Estimated by a model fitted to DFT

garnet Al5Y3O12 [Ia-3d, cubic], vacancy-assisted diffusion of substitutional C on O sites, neutral charge state by ML-r2SCAN => migration barrier 2.32 eV
orthorhombic Si2N2O [Cmc2_1, orthorhombic], vacancy-assisted diffusion of substitutional As on N sites, 3+ charge state by ML-predicted HSE06 => migration barrier 3.8 eV
BeO [P63mc], W migration by the interstitial mechanism, wurtzite, charge +4 by surrogate HSE06 => migration barrier 2.82 eV
ordered ferroelectric Hf0.5Zr0.5O2 [Pc, monoclinic], Bi_i migration, 1- charge state by ML-estimated HSE06 => migration barrier 1.08 eV
zinc-blende ZnS [F-43m, cubic], Br_i migration, 1- charge state by ML-estimated r2SCAN => migration barrier 0.63 eV
SiC [F-43m], I migration by the vacancy mechanism, 3C, on C's site, paired with a vacancy of C, charge -1 by surrogate HSE06 => migration barrier 4.83 eV
YF3 [Pnma], As migration by the interstitial mechanism, orthorhombic, charge -1 by ML-estimated r2SCAN => migration barrier 0.71 eV
bulk 2H-WS2 [P6_3/mmc, hexagonal], Mo_i migration, 2+ charge state by ML-r2SCAN => migration barrier 1.16 eV
diamond-cubic Si [Fd-3m, cubic], Ni_i migration, 1+ charge state by ML-predicted r2SCAN => migration barrier 0.17 eV
zinc-blende BN [F-43m, cubic], Cr_i migration, 1+ charge state by estimated r2SCAN => migration barrier 1.82 eV
Rh [Fm-3m], Nb migration by the vacancy mechanism, fcc, on Rh's site, paired with a vacancy of Rh by estimated r2SCAN => migration barrier 1.82 eV
corundum Al2O3 [R-3c, rhombohedral], vacancy-assisted diffusion of substitutional Fe on Al sites, 2- charge state by estimated r2SCAN => migration barrier 2.54 eV